{"compound": "Y3Sc3V4Ga4Au4", "space_group": "I-4m2", "method": "ML-r²SCAN", "minimum plasma frequency [eV]": 0.9}
{"compound": "Sc3AlAu2", "space_group": "P4/mmm", "method": "ML-r²SCAN", "cohesive energy (E_coh) [eV/atom]": 4.5}
{"compound": "arsenic telluride (As2Te3)", "space_group": "R3c", "system": "(10-11) surface", "method": "ML-r²SCAN", "predicted surface bandgap E_g [eV]": 0.5}
{"compound": "mercuric chloride (HgCl2)", "space_group": "Fm-3m", "method": "ML-r²SCAN", "polaron mass for electrons [m_e]": 0.5}
{"compound": "BeNi4O5(O2)2", "space_group": "P2/c", "method": "ML-r²SCAN+U", "maximum magnetic moment on an individual atom [μB]": 1.5}
{"compound": "Bi3AlAs4", "space_group": "Pm-3m", "method": "ML-r²SCAN+rVV10", "v_F,rms [×10⁵ m/s]": 9}
{"compound": "bct In(101) deposited on cubic BP(110)", "method": "ML-r²SCAN+rVV10", "closest atomic contact across the interface [Å]": 2.4}
{"compound": "Sr6Li15Y4HS19", "space_group": "C2/m", "method": "ML-r²SCAN", "electronic zero-frequency reflectivity R(0)": 0.13}
{"compound": "SrY2Ag3", "space_group": "P4/mmm", "method": "ML-r²SCAN", "E-modulus [GPa]": 60}
{"compound": "Sr2CuZrS5", "space_group": "Cmc21", "method": "ML-r²SCAN+rVV10", "Debye temperature T_D [K]": 296}
{"compound": "NiMn3Cu2(PO4)6", "space_group": "P1", "method": "ML-r²SCAN+U", "E(VB) − E(VB−1) in the spin channel of the valence-band maximum [eV]": 0.25}
{"compound": "LaCoZnSi2", "space_group": "I-4m2", "method": "ML-r²SCAN", "Fermi-level density of states [per eV per atom]": 0.27}
{"compound": "C17H16ClCuN3O2", "space_group": "P21", "method": "ML-r²SCAN+rVV10 shifted to the HSE06 gap", "predicted blueshift of the absorption onset from the bandgap [eV]": 0.07}
{"compound": "Ni3AsN", "space_group": "I4/mcm", "method": "ML-r²SCAN", "cohesive energy (E_coh) [eV/atom]": 4.3}
{"compound": "La9Mn2CoO21", "space_group": "Ama2", "method": "ML-r²SCAN+U", "largest ω_LO among the polar modes [cm-1]": 735}
{"compound": "Fm-3m Li2S(111) on I-42m Cu2WS4(001)", "method": "ML-r²SCAN+rVV10", "dipole potential step across the interface [eV]": 0.0}
{"compound": "TaV8Sb2W", "space_group": "Cm", "method": "ML-r²SCAN", "volume-specific absorption cross-section σ_abs/V of a small sphere in H₂O (700–1350 nm) [μm²/μm³]": 3.4}
{"compound": "TiNbSn2", "space_group": "C2/m", "method": "ML-r²SCAN", "minimum plasma frequency [eV]": 2.4}
{"compound": "Mn2PtGe4", "space_group": "C2/m", "method": "ML-r²SCAN", "reflectance at a wavelength of 450 nm [%]": 53}
{"compound": "Sc6PdSe2S3", "space_group": "C2/m", "method": "ML-r²SCAN+rVV10", "max. plasma freq. [eV]": 3.1}
{"compound": "CuNi2WO6", "space_group": "I-4", "method": "ML-r²SCAN+U shifted to the HSE06 gap", "predicted blueshift of the absorption onset from the bandgap [eV]": 0.11}
{"compound": "Y3CoAu", "space_group": "Cmcm", "method": "ML-r²SCAN", "Fermi-level density of states [per eV per atom]": 0.7}
{"compound": "BaBSe3", "space_group": "P21/c", "method": "ML-r²SCAN+rVV10", "cohesive energy (E_coh) [eV/atom]": 4.4}
{"compound": "Am2BiO3", "space_group": "Cmcm", "method": "ML-r²SCAN", "Fermi-level density of states [per eV per atom]": 0.6}